# Predictions of a model fitted to DFT for known or invented materials (not calculations)

At the ML-r2SCAN+rVV10 level, the Fe(110)/PtSe<sub>2</sub> monolayer contact shows a W<sub>ad</sub> (unrelaxed) of 1.81 J/m².
According to ML-r2SCAN+rVV10, the TiN(110)/SnS<sub>2</sub> monolayer contact has a W<sub>ad</sub> (unrelaxed) of 4.40 J/m².
At the ML-r2SCAN+rVV10 level, the Ta<sub>2</sub>Se/MoTe<sub>2</sub> monolayer contact shows a W<sub>ad</sub> (unrelaxed) of 0.34 J/m².
According to ML-r2SCAN+rVV10, the CoSi<sub>2</sub>(111)/PdSe<sub>2</sub> monolayer contact has a W<sub>ad</sub> (unrelaxed) of 2.07 J/m².
At the ML-r2SCAN+rVV10 level, the Ru(11-20)/PtS<sub>2</sub> monolayer contact shows a W<sub>ad</sub> (unrelaxed) of 4.72 J/m².
According to ML-r2SCAN+rVV10, the W(110)/GaSe monolayer contact has a W<sub>ad</sub> (unrelaxed) of 1.78 J/m².
At the ML-r2SCAN+rVV10 level, monolayer WSSe (S side down) on Rh(100) shows a W<sub>ad</sub> (unrelaxed) of 1.63 J/m².
At the ML-r2SCAN+rVV10 level, the NbC(100)/MoSi<sub>2</sub>N<sub>4</sub> monolayer contact shows a W<sub>ad</sub> (unrelaxed) of 0.46 J/m².
At the ML-r2SCAN+rVV10 level, monolayer Sb2Te3 on Td-MoTe2 shows a W<sub>ad</sub> (unrelaxed) of 0.27 J/m².
According to ML-r2SCAN+rVV10, the Sb(01-12)/h-BN monolayer contact has a W<sub>ad</sub> (unrelaxed) of 0.29 J/m².
According to ML-r2SCAN+rVV10, monolayer Sb2Te3 on NiTe2 has a W<sub>ad</sub> (unrelaxed) of 0.31 J/m².
At the ML-r2SCAN+rVV10 level, monolayer PtSe2 on TaC(100) shows a W<sub>ad</sub> (unrelaxed) of 1.10 J/m².
At the ML-r2SCAN+rVV10 level, the TiN(100)/SnS<sub>2</sub> monolayer contact shows a W<sub>ad</sub> (unrelaxed) of 1.21 J/m².
According to ML-r2SCAN+rVV10, monolayer ZrS3 on Rh(111) has a W<sub>ad</sub> (unrelaxed) of 2.56 J/m².
According to ML-r2SCAN+rVV10, the Ta<sub>2</sub>Se/phosphorene monolayer contact has a W<sub>ad</sub> (unrelaxed) of 0.35 J/m².
At the ML-r2SCAN+rVV10 level, monolayer SnSe2 on Mg(0001) shows a W<sub>ad</sub> (unrelaxed) of 6.53 J/m².